ML-r2SCAN+rVV10 predicts that Cs2YAcS4 in P2/m has a m*_DOS (electrons) of 0.87 m_e.